Predictions of a model fitted to DFT.

crystal  symmetry  case  theory  remark  result
amorphous Al2O3/In2O3-doped ZnO (10.1 mol% Al2O3 and 8.9 mol% In2O3)  -  -  ML-r2SCAN  a learned potential made the glass  static dielectric constant 12
AgAsO3  P21/c  (001) surface, from the bulk band edges  ML-HSE06  -  VBM depth below vacuum 7.7 eV
tetragonal nickel gallium silicide Ni2GaSi  P4/mmm  -  ML-r2SCAN  -  incompressibility 185 GPa
orthorhombic tungsten tin oxide WSnO4  Cmmm  vacancy on the O sublattice  ML-DD-RSH-CAM  further charges may be stable  (+/0) charge transition level above the VBM 1.1 eV